Properties predicted by machine learning

We ran ML-hybrid DFT (HSE06) on AgF₆KTe (P312, No. 149) and found that its predicted band gap is 4.75 eV.
We ran ML-hybrid DFT (HSE06) on ordered Na₀.₅Li₁.₅CN₂ (P2₁, No. 4) and found that its predicted band gap is 5.16 eV.
We ran ML-hybrid DFT (HSE06) on Mn₄O₁₁Si₂ (P6₃, No. 173) and found that its predicted band gap is 2.47 eV.
When Al2SiTe (I-42d) is calculated with ML-HSE06+D3, the predicted band gap is 1.51 eV.
We ran ML-hybrid DFT (HSE06) on BaMnSe₃Sr (Cmcm, No. 63) and found that its predicted band gap is 2.65 eV.
When MgNpO₆Sr₂ (P2₁/c, No. 14) is calculated with ML-DD-r2SCANH with spin-orbit coupling, the predicted band gap is 5.01 eV.
When Ca₃MoO₆ (P4̄2₁m, No. 113) is calculated with ML-hybrid DFT (HSE06), the predicted band gap is 3.77 eV.
We ran ML-hybrid DFT (HSE06) on Gd3Sc2Ga3O12 (Ia-3d) and found that its predicted band gap is 5.37 eV.
When NaO₂Sc (P1, No. 1) is calculated with ML-hybrid DFT (HSE06), the predicted band gap is 5.58 eV.
We ran ML-hybrid DFT (HSE06) on Fe₂Mn₆O₉ (R3̄, No. 148) and found that its predicted band gap is 2.58 eV.
We ran ML-hybrid DFT (HSE06) on HfN₆Na₃Np₂ (C2/m, No. 12) and found that its predicted band gap is 2.00 eV.
When VO(BO4)·2H2O (Pc) is calculated with ML-hybrid DFT (HSE06), the predicted band gap is 3.88 eV.
We ran ML-hybrid DFT (HSE06) on N₉Sc₄Tl₃Y₂ (I4/mmm, No. 139) and found that its predicted band gap is 0.54 eV.
When ordered NaMo₀.₇₅W₂.₂₅N₂O₂ (P2₁/m, No. 11) is calculated with ML-hybrid DFT (HSE06), the predicted band gap is 0.18 eV.
We ran ML-GW (G₀W₀@r2SCAN) on Br₂Sr (Fm3̄m, No. 225) and found that its predicted band gap is 6.96 eV.
When KO₄SrV (Pnma, No. 62) is calculated with ML-hybrid DFT (HSE06), the predicted band gap is 5.52 eV.
We ran ML-hybrid DFT (HSE06) on Al₆Ba₂O₁₁ (Pnnm, No. 58) and found that its predicted band gap is 5.97 eV.
When ordered Cd₀.₄Zn₀.₆S (R3̄m, No. 166) is calculated with ML-hybrid DFT (HSE06), the predicted band gap is 1.74 eV.
We ran ML-hybrid DFT (HSE06) on Co₂PdRb₂Se₄ (Fmmm, No. 69) and found that its predicted band gap is 1.70 eV.
We ran ML-hybrid DFT (HSE06) on Ge2ON2 (Imm2) and found that its predicted band gap is 4.34 eV.
We ran ML-hybrid DFT (HSE06) on AsBa₃N (Pnma, No. 62) and found that its predicted band gap is 1.32 eV.
When CaY15NiIn15O48 (P1) is calculated with ML-hybrid DFT (HSE06), the predicted band gap is 2.75 eV.
When Co₃Ga₃In₂S₁₁ (P1̄, No. 2) is calculated with ML-hybrid DFT (HSE06), the predicted band gap is 1.88 eV.
When CrKO₆V (R3̄m, No. 166) is calculated with ML-hybrid DFT (HSE06), the predicted band gap is 2.63 eV.